Compound; Symmetry; Case; Functional; Remark; Result
Hf2BiLaO7; Cc; -; ML-r2SCAN+rVV10; -; shear modulus 69 GPa
SrIrIn4; Cmcm; (112) surface; an ML model of the study of adsorption in HSE06+D4 (starting from r2SCAN's structures); -; adsorption energy of H by HSE06+D4 -0.71 eV
VMgNaO4; Pnma; interchange of one Na atom and one Mg atom, charge: 0; ML-r2SCAN; -; energy to exchange two nearby atoms 1.16 eV
amorphous Sn58Mg42 oxide; -; -; ML-r2SCAN+rVV10; a learned potential made the glass; formation energy -2.15 eV/atom
R-3c IrF3(01-12) on P-3m1 HfS2(0001); -; -; ML-r2SCAN+rVV10; this method failed a lab check; work of separation 0.47 J/m²
Zn2Y2Ca; Cm; -; ML-r2SCAN; -; plasma frequency 2.23 eV
AlN (aluminium nitride); P63mc; palladium replacing aluminum (Pd(Al)); an ML model of the study of a defect (r2SCAN, against HSE06's band edges); further charges may be stable; defect's formation energy in mid-gap, under the growth that favours it 5.89 eV
melt-quenched amorphous Si0.64Zn0.36O0.91N0.49; -; -; ML-r2SCAN+rVV10; a learned potential made the glass; formation energy -1.92 eV/atom
CsTaNbInFe2Sb6; R-3m; -; ML-r2SCAN+rVV10; -; predicted band gap 0.00 eV
Ti4GeP2O15; I23; -; ML-r2SCAN+U; -; shear modulus 63 GPa
melt-quenched amorphous TiO2–B2O3–Al2O3 (73.4 mol% TiO2, 15.8 mol% B2O3, 10.8 mol% Al2O3); -; -; ML-r2SCAN with HSE06's shift; "a learned potential made the glass; this method failed a lab check"; predicted Tauc gap 4.13 eV
Pd3Ga3Zn2AlSr3; Pmmm; -; ML-r2SCAN; -; shear modulus 26.7 GPa
U2YRb3S6; Cmmm; -; ML-r2SCAN+rVV10; -; predicted band gap 0.00 eV
film of TiGa3 on GaAs (001); -; -; ML-r2SCAN with HSE06 band edges; this method failed a lab check; electron barrier 0.57 eV
La4Ru3Pt; P4/mmm; Pt and Ru on each other's sites, charge: 0; ML-r2SCAN; -; energy to exchange two nearby atoms -0.26 eV
melt-quenched amorphous Ga2O3–SiO2 (37.9 mol% Ga2O3, 62.1 mol% SiO2); -; -; ML-r2SCAN+rVV10; a learned potential made the glass; density 3.56 g/cm³
PuPt; C2/m; -; ML-r2SCAN; -; plasma frequency 2.47 eV
SnCd3Al2Ge3O13; Ia-3d; -; ML-r2SCAN+rVV10; -; mean electron mass 0.53 m_e
Ca2HgMg2Se5; Cmc21; -; ML-HSE06; -; predicted band gap 2.31 eV
åkermanite-type MnBa2Ge2O7(210) slab; -; -; an ML model of the study of adsorption in HSE06 (starting from r2SCAN's structures); -; adsorption energy of H2O by HSE06 -1.02 eV
α-zinc molybdenum oxide; -; -; ML-r2SCAN; without LO-TO splitting; top optical phonon 987 cm-1
BeZn2; I4/mmm; -; ML-LDA; -; shear modulus 46.6 GPa
Nb9CrO6; P4mm; neutral oxygen vacancy defect (Vac(O)), O-rich conditions; ML-r2SCAN; -; defect formation energy 4.60 eV
ordered Zn0.75Mg0.25S; I-42m; -; ML-r2SCAN+rVV10; -; energy of formation -1.13 eV/atom
CrSi35C36; P3m1; -; ML-r2SCAN; -; shear modulus 192 GPa
melt-quenched amorphous N41Si59 (mass density 2.686 g cm⁻³); -; -; ML-r2SCAN+rVV10; a learned potential made the glass; formation energy -0.62 eV/atom
melt-quenched amorphous S78Ga13Ge9; -; -; ML-r2SCAN+rVV10; a learned potential made the glass; formation energy -0.23 eV/atom
Cr(110) on Ga-ended Ti2GaC(0001) (211 MAX structure); -; -; ML-r2SCAN+rVV10; this method failed a lab check; work of separation 3.63 J/m²
NiPd8Ca3; R3m; -; ML-r2SCAN; -; plasma frequency 3.04 eV
Mg4PdPtAl2; P-6m2; -; ML-r2SCAN; -; bulk modulus 88 GPa
film of Ti2Pd on AlGaN2 (000-1); -; -; ML-r2SCAN with HSE06 band edges; this method failed a lab check; electron barrier 1.25 eV
amorphous Si56Al22Zr22 oxynitride with 35% N; -; -; ML-r2SCAN; a learned potential made the glass; static dielectric constant 10.0